crystal & space group & case & method & remark & result \\
\hline
ReMnRh6 & P4/mmm & - & ML-DFT (r2SCAN) & - & estimated VBM–CBM gap 0.00 eV \\
Y2O3-doped HfO2 glass (9.9 mol% Y2O3) & - & - & ML-r2SCAN+rVV10 & a learned potential made the glass & formation energy E_f -3.77 eV/atom \\
P2O5-Al2O3 glass (molar ratio 61:39) & - & - & ML-r2SCAN+rVV10 & a learned potential made the glass & mass density 2.49 g/cm³ \\
In0.3125Al0.25Ga0.4375As/GaSb0.5As0.5 heterostructure grown on In0.375Al0.625As(001) & - & - & ML-HSE06 with spin–orbit coupling & this method failed a lab check & conduction band offset (GaAs0.5Sb0.5 relative to In0.3125Al0.25Ga0.4375As) 0.18 eV \\
CuC2NH2Cl in bilayer form & - & - & ML-r2SCAN+rVV10 & this method failed a lab check & W_sep 0.292 J/m^2 \\
Ge26H46O4 & P-1, triclinic & - & ML-r2SCAN+rVV10 & - & electron effective mass 1.53 mₑ \\
Ca-Ni-In compound CaNi3In2 & P6/mmm, hexagonal & - & ML-r2SCAN+rVV10, quasi-harmonic to first order & - & r²SCAN orientation-averaged coefficient of linear thermal expansion at 300 K 13.2 ×10⁻⁶ K⁻¹ \\
Sr3GdZn2W2O12 & P1 & O migration by the vacancy mechanism, charge: -2, path: the easiest & ML-r2SCAN+U on a learned potential's paths & - & diffusion energy barrier 1.04 eV \\
barium zirconium oxide (Ba3Zr2O7) & I4/mmm, tetragonal & - & ML-r2SCAN+rVV10 & - & estimated VBM–CBM gap 3.73 eV \\
indium metal & P6_3/mmc, hexagonal & dilute Mn impurity & ML-DFT (r2SCAN) & - & solution energy relative to the elemental solute 0.53 eV \\
amorphous Si75Ge19Ba6 oxide & - & - & ML-r2SCAN+rVV10 & a learned potential made the glass & mass density 2.75 g/cm³ \\
Y6Al3As2Te & C2/m & - & ML-r2SCAN+rVV10 & - & estimated VBM–CBM gap 0.00 eV \\